A machine-learned model estimated all of the following values to approximate the stated functional; they are not calculations or measurements. Some random noise has been added.

Density functional theory with ML-estimated r2SCAN+rVV10 puts the relaxed interfacial work of separation for Si-ended V3Si(111) (A15 structure) coated with TiN(001), with 1/2 ML of Cl at the boundary (remark: this method has passed no lab check, and failed one on pairs that react) at 0.9 J/m2.
The ML-estimated r2SCAN number for the segregation energy per atom (most stable interface position minus a position inside the semiconductor) of the Ru interstitial at the junction of amorphous TiO2 and Si(001) (remark: an idealized interface; a learned potential made the glass) is about -0.4 eV.
Method: ML-estimated HSE06; property: pair binding energy; structure: the nearest-neighbour pair of Ti on the Si sublattice and one Ti atom in an interstitial position in Si (Fd-3m) (remark: all defects neutral); value: about 1.4 eV.
Evaluating the binding energy (drop in energy from two distant neutral defects to one neutral pair) for the Sc_i defect paired with interstitial N at nearest-neighbour distance in rutile GeO2 with ML-estimated HSE06 gives 4.30 eV.
For one Ba atom in place of a host Hf atom and a single Mo interstitial on neighbouring sites in HfO2 (P21/c), the ML-estimated HSE06 neutral-pair binding energy (positive when the pair is more stable than its separate neutral parts) is 5.62 eV.
The ML-estimated HSE06 data give the defect-pair binding energy for the nearest-neighbour pair of W on a host lattice site and the Ru interstitial in silicon (remark: all defects neutral) as about 1.7 eV.
The table lists the ML-estimated HSE06 neutral binding energy (referenced to the two isolated neutral defects, positive if pairing is favoured) for SiGe (F-43m) containing the Sn-on-Ge substitution and Pd occupying one Ge site as nearest neighbours as 0.65 eV.
With the ML-estimated HSE06 functional, the attachment energy (one extra neutral interstitial joining a neutral cluster, positive if bound) for interstitial Ag trapped by a vacancy whose nearest neighbours include three Sn in Ge works out to 2.2 eV.
The ML-estimated r2SCAN functional places the relaxed separation energy per unit area for Cr(110) in contact with rock salt-type VC(001) across an interface containing a sheet density of 1.0e15 S atoms per cm² (remark: not checked against measurements) at 0.16 J/m².
This section concerns the Au interstitial at the NbGe2/Ge(110) interface (remark: an idealized interface), whose dopant segregation energy (best interface site relative to the semiconductor interior, negative if the interface is preferred) in ML-estimated r2SCAN is -2.8 eV.
[ML-estimated r2SCAN] The impurity-modified work of separation for Pb(001) on molybdenum disilicide-type WSi2(110) with 0.50 ML of C between them (remark: not checked against measurements) is about 0.9 J/m2.
In this work, the neutral-state binding energy for Ga at a site normally held by Si adjacent to Ga substituting for Si in SiGe (F-43m) at the ML-estimated HSE06 level is 0.5 eV.
The overall cluster binding energy (all species neutral, positive when more stable than the fully separated parts) obtained with ML-estimated HSE06 for a vacancy with two Se and one Ga on neighbouring lattice sites in Si is 6.97 eV.
